## tetragonal TiMoN2 (P4/mmm, no. 123)
ML-r2SCAN+rVV10 results
elastic constant C44: 99.6 GPa

## monoclinic GaHfSe3 (C2/m, no. 12)
ML-r2SCAN+rVV10 results
elastic constant C44: 15.3 GPa